Machine-learning estimates, not calculations

1. Cu (100) (Fm-3m)/BiOBr (001) (P4/nmm) junction: ML-predicted r²SCAN+rVV10 (remark: this method failed a lab check: work of separation) ideal work of separation 0.5 J/m²